Estimated by a model fitted to DFT

[ML-estimated HSE06] baddeleyite (ZrO2), one Ag atom in place of a host Zr atom with one Cr atom in an interstitial position as its nearest neighbour (remark: shallow levels aren't counted): E(+2/+1) − E_VBM = 0.9 eV
[ML-estimated HSE06] rhombohedral LaAlO3, Re on La's site next to Y on Al's site (remark: shallow levels aren't counted): thermodynamic +1/0 level above the valence band = 3.69 eV
[ML-predicted HSE06] cubic Y2O3 (Ia-3), nearest-neighbor pair of chlorine replacing an oxygen atom and carbon in place of one yttrium atom (remark: shallow levels aren't counted): transition level above valence band (-2/-3) = 4.85 eV
[estimated HSE06] HfZrO4 (Pc), nearest-neighbor pair of silicon at a zirconium site and silver at a hafnium site, an ordered alloy (remark: shallow levels aren't counted): transition level for 0/-1 relative to the VBM = 1.08 eV
[estimated HSE06] wurtzite GaN (P63mc), fluorine interstitial beside sodium in place of one gallium atom (remark: shallow levels aren't counted): +1/0 level, VBM-referenced = 0.41 eV
[estimated hybrid DFT (HSE06)] Cu2O (Pn-3m, #224), pair made of nitrogen on the oxygen site and a vanadium interstitial defect (remark: shallow levels aren't counted): donor level (0/+) above Ev = 1.65 eV
[ML-predicted HSE06] hafnon, HfSiO4, yttrium on the hafnium site beside a K_Si substitution (remark: shallow levels aren't counted): ε(0/-1) − E_V = 1.72 eV
[ML-estimated HSE06] θ-Al2O3, Si substituting for Al directly beside one In atom in place of a host Al atom (remark: shallow levels aren't counted): transition level above valence band (+1/-1) = 5.96 eV
[surrogate HSE06] α-quartz SiO2 (P3221), complex of arsenic replacing a silicon atom and a carbon atom at an interstitial site (remark: shallow levels aren't counted): -1/-3 level, VBM-referenced = 6.99 eV
[estimated HSE06] InGaZnO4 (P2/m), Ca on In's site next to Hf on In's site, an ordered alloy (remark: shallow levels aren't counted): energy of the +1/0 transition above the valence band top = 0.16 eV
[surrogate HSE06] zinc-blende ZnTe, complex of O in place of one Te atom and a V_Te vacancy (remark: shallow levels aren't counted): thermodynamic charge transition level (+2/0) from the valence band = 1 eV
[ML-estimated HSE06] 2H-MoS2, Sr on Mo's site next to Y on Mo's site (remark: shallow levels aren't counted): transition level above valence band (-1/-2) = 0.81 eV
[ML-predicted HSE06] o-HfO2 (Pca21), Sc_Hf-Ni_i complex (remark: shallow levels aren't counted): thermodynamic charge transition level (+2/+1) from the valence band = 1.42 eV
[ML-estimated HSE06] zinc-blende CdTe (F-43m), complex of interstitial Cd and one Mo atom in place of a host Cd atom at nearest-neighbour separation (remark: shallow levels aren't counted): thermodynamic charge transition level (+2/0) from the valence band = 1.35 eV
[surrogate HSE06] hexagonal La2O3, As on O's site next to Hf on La's site (remark: shallow levels aren't counted): transition level above valence band (+2/+1) = 2.47 eV
[ML-predicted HSE06] bixbyite In2O3 (Ia-3), complex of a B atom occupying an In site and a Cr_i interstitial (remark: shallow levels aren't counted): transition level above valence band (+3/+2) = 1.44 eV
[ML-predicted HSE06] β-Ga2O3, interstitial Cl atom adjacent to a single Hf atom replacing Ga (remark: shallow levels aren't counted): transition level above valence band (+2/+1) = 2.28 eV
[ML-estimated HSE06] wurtzite AlN, W on the Al site beside a C_N substitution (remark: shallow levels aren't counted): transition level above valence band (-1/-2) = 5.58 eV
[ML-HSE06] silicon, complex of Ag replacing a Si atom and an extra, interstitial Ni atom (remark: shallow levels aren't counted): 0/-1 level, VBM-referenced = 0.69 eV
[surrogate HSE06] zinc-blende ZnS, Ag at a site normally held by Zn next to substitutional F on the S site (remark: shallow levels aren't counted): location of ε(+1/0) above the valence band edge = 0.18 eV
[ML-estimated HSE06] In0.5Ga0.5As, with In and Ga in alternate (001) planes (the real alloy is mostly random), nearest-neighbour configuration of Al on the Ga sublattice and one Nb atom in place of a host In atom (remark: shallow levels aren't counted): thermodynamic +2/0 level above the valence band = 0.29 eV
[ML-estimated HSE06] zinc-blende GaP, Be_Ga-F_P pair (remark: shallow levels aren't counted): position of the +1/0 level above the VBM = 1.42 eV
[ML-HSE06] Si2N2O (Cmc21), nearest-neighbour pair of one In atom in place of a host Si atom and one Li atom in an interstitial position (remark: shallow levels aren't counted): ε(+1/0) referenced to the valence band edge = 0.24 eV